Neural-network predictions for real and hypothetical materials (not calculations).

Compound; Space group; Theory; Rigidity modulus [GPa]
triclinic MgRhSi; P-1; ML-r2SCAN; 56
orthorhombic Rb3PSe4; Pmn21; ML-r2SCAN; 6.2